Estimates for ideal, clean interfaces

Crystal & Functional & Remark & Result \\
\hline
cubic BeTe(110) on a cubic LiZnN(110) substrate & ML-r2SCAN+rVV10 & - & work of separation per unit area 0.93 J/m^2 \\
P63/mcm Zr5Si3(10-10) on F-43m GaP(110) & ML-r2SCAN+rVV10 & this method failed a lab check: work of separation & work of separation per unit area 2.64 J/m^2 \\
hexagonal NdGa$_{2}$(0001) on a rhombohedral GaGeTe(0001) substrate & ML-r2SCAN+rVV10 & this method failed a lab check: work of separation & work of separation per unit area 1.44 J/m^2 \\
cubic MgPd(110) on a rhombohedral CaCN$_{2}$(01$\bar{1}$2) substrate & ML-r2SCAN+rVV10 & this method failed a lab check: work of separation & work of separation per unit area 0.67 J/m^2 \\
film of Mg(0001) on N-ended Ta$_{2}$N(11$\bar{2}$1) (ε-Fe2N structure) & ML-r2SCAN+rVV10 & this method has passed no lab check, and failed one on pairs that react & interface separation energy 1.98 J/m^2 \\
rhombohedral Al$_{2}$O$_{3}$(0001) on an orthorhombic BaPbO$_{3}$(121) substrate & ML-r2SCAN+rVV10 & - & work of separation per unit area 1.54 J/m^2 \\
cubic Ag(111) on a trigonal SrSb$_{2}$O$_{6}$(10$\bar{1}$1) substrate & ML-r2SCAN+rVV10 & this method failed a lab check: work of separation & work of separation per unit area 0.87 J/m^2 \\
cubic TbMg(100) on a rhombohedral CuGaO$_{2}$(01$\bar{1}$2) substrate & ML-r2SCAN+rVV10 & this method failed a lab check: work of separation & work of separation per unit area 2.72 J/m^2 \\
I4/mcm Hf2Si(001) on I4/mmm Ba2SnO4(001) & ML-r2SCAN+rVV10 & this method failed a lab check: work of separation & work of separation per unit area 1.42 J/m^2 \\
P63/m Nb3Te4(10-10) on I-4 Cu2ZnSnS4(001) & ML-r2SCAN+rVV10 & this method failed a lab check: work of separation & work of separation per unit area 1.03 J/m^2 \\
cubic Ba$_{3}$SnO(100) on a cubic Ti$_{3}$AlN(110) substrate & ML-r2SCAN+rVV10 & - & work of separation per unit area 2.05 J/m^2 \\
cubic Au(111) on an orthorhombic GdGaO$_{3}$(100) substrate & ML-r2SCAN+rVV10 & this method failed a lab check: work of separation & work of separation per unit area 1 J/m^2 \\
tetragonal ZrH$_{2}$(101) on a hexagonal Ta$_{2}$AlC(0001) substrate & ML-r2SCAN+rVV10 & - & work of separation per unit area 3.44 J/m^2 \\
cubic Nb$_{3}$Ge(110) on a hexagonal Ti$_{2}$AlC(0001) substrate & ML-r2SCAN+rVV10 & - & work of separation per unit area 4.15 J/m^2 \\
cubic Ba$_{3}$SnO(100) on a tetragonal Cu$_{2}$ZnGeTe$_{4}$(001) substrate & ML-r2SCAN+rVV10 & this method failed a lab check: work of separation & work of separation per unit area 1.93 J/m^2 \\
cubic Co(111) on a cubic TiRe(110) substrate & ML-r2SCAN+rVV10 & - & work of separation per unit area 5.15 J/m^2 \\